A fitted model's guesses:

According to ML-HSE06+SOC, the interface of ZnₓCd₁₋ₓSe (x = 0.4375) with InP (substrate: InP(001)) (remark: this method failed a lab check) has an Ev(Zn₀.₄₃₇₅Cd₀.₅₆₂₅Se) - Ev(InP) of -0.3 eV.
At the ML-HSE06+SOC level, ZnSe/In0.25Al0.75As0.9375P0.0625 on InP(001) (remark: this method failed a lab check) shows an Ev(ZnSe) - Ev(In₀.₂₅Al₀.₇₅As₀.₉₃₇₅P₀.₀₆₂₅) of -0.4 eV.
At the ML-HSE06+SOC level, the interface of InAs₁₋ₓSbₓ (x = 0.125) with In₀.₈₁₂₅Ga₀.₁₈₇₅As₀.₇₅Sb₀.₂₅ (substrate: InP(001)) (remark: this method failed a lab check) shows an Ev(InAs₀.₈₇₅Sb₀.₁₂₅) - Ev(In₀.₈₁₂₅Ga₀.₁₈₇₅As₀.₇₅Sb₀.₂₅) of -0.1 eV.
At the ML-HSE06+SOC level, In0.6875Al0.3125As0.75P0.25/InAs on GaAs0.75Sb0.25(001) (remark: this method failed a lab check) shows an Ev(In₀.₆₈₇₅Al₀.₃₁₂₅As₀.₇₅P₀.₂₅) - Ev(InAs) of -0.4 eV.
According to ML-HSE06+SOC, MgS0.3125Se0.6875/In0.0625Al0.9375Sb on InP(001) (remark: this method failed a lab check) has an Ev(MgS₀.₃₁₂₅Se₀.₆₈₇₅) - Ev(In₀.₀₆₂₅Al₀.₉₃₇₅Sb) of -2.5 eV.
According to ML-HSE06+SOC, the interface of Si₁₋ₓGeₓ (x = 0.96875) with Si₁₋ₓSnₓ (x = 0.125) (substrate: Si₀.₇₅Ge₀.₂₅(001)) (remark: this method failed a lab check) has an Ev(Si₀.₀₃₁₂₅Ge₀.₉₆₈₇₅) - Ev(Si₀.₈₇₅Sn₀.₁₂₅) of 0.5 eV.
According to ML-HSE06+SOC, InAs/In0.9375Ga0.0625P0.3125Sb0.6875 on InP0.3125Sb0.6875(001) (remark: this method failed a lab check) has an Ev(InAs) - Ev(In₀.₉₃₇₅Ga₀.₀₆₂₅P₀.₃₁₂₅Sb₀.₆₈₇₅) of -0.2 eV.
According to ML-HSE06+SOC, the interface of CdSe₁₋ₓTeₓ (x = 0.25) with HgₓZn₁₋ₓTe (x = 0.6875) (substrate: GaSb(001)) (remark: this method failed a lab check) has an Ev(CdSe₀.₇₅Te₀.₂₅) - Ev(Hg₀.₆₈₇₅Zn₀.₃₁₂₅Te) of -0.8 eV.
At the ML-HSE06+SOC level, the interface of Si₁₋ₓGeₓ (x = 0.3125) with Si₀.₂₅Ge₀.₆₈₇₅Sn₀.₀₆₂₅ (substrate: Ge(001)) (remark: this method failed a lab check) shows an Ev(Si₀.₆₈₇₅Ge₀.₃₁₂₅) - Ev(Si₀.₂₅Ge₀.₆₈₇₅Sn₀.₀₆₂₅) of -0.3 eV.
At the ML-HSE06+SOC level, the interface of Al₀.₆₂₅Ga₀.₃₇₅As₀.₉₃₇₅P₀.₀₆₂₅ with AlAs (substrate: GaAs(001)) (remark: this method failed a lab check) shows an Ev(Al₀.₆₂₅Ga₀.₃₇₅As₀.₉₃₇₅P₀.₀₆₂₅) - Ev(AlAs) of 0.2 eV.
According to ML-HSE06+SOC, InP/GaAs0.5Sb0.5 on InP(110) (remark: this method failed a lab check) has an Ev(InP) - Ev(GaAs₀.₅Sb₀.₅) of -0.8 eV.
At the ML-HSE06+SOC level, In0.5Ga0.5As0.5P0.5/GaAs0.8125P0.1875 on GaAs(001) (remark: this method failed a lab check) shows an Ev(In₀.₅Ga₀.₅As₀.₅P₀.₅) - Ev(GaAs₀.₈₁₂₅P₀.₁₈₇₅) of -0.1 eV.
At the ML-HSE06+SOC level, the interface of GaAs₁₋ₓSbₓ (x = 0.75) with GaSb (substrate: In₀.₃₁₂₅Ga₀.₆₈₇₅P(110)) (remark: this method failed a lab check) shows an Ev(GaAs₀.₂₅Sb₀.₇₅) - Ev(GaSb) of -0.2 eV.
According to ML-HSE06+SOC, the interface of In₀.₇₅Al₀.₂₅As₀.₉₃₇₅P₀.₀₆₂₅ with InP (substrate: InP(001)) (remark: this method failed a lab check) has an Ev(In₀.₇₅Al₀.₂₅As₀.₉₃₇₅P₀.₀₆₂₅) - Ev(InP) of 0.4 eV.
At the ML-HSE06+SOC level, the interface of In₀.₁₂₅Al₀.₆₈₇₅Ga₀.₁₈₇₅P with AlₓGa₁₋ₓAs (x = 0.3125) (substrate: GaAs₀.₇₅Sb₀.₂₅(001)) (remark: this method failed a lab check) shows an Ev(In₀.₁₂₅Al₀.₆₈₇₅Ga₀.₁₈₇₅P) - Ev(Al₀.₃₁₂₅Ga₀.₆₈₇₅As) of -0.5 eV.
According to ML-HSE06+SOC, InP/In0.3125Al0.6875As0.625P0.375 on InP(110) (remark: this method failed a lab check) has an Ev(InP) - Ev(In₀.₃₁₂₅Al₀.₆₈₇₅As₀.₆₂₅P₀.₃₇₅) of -0.1 eV.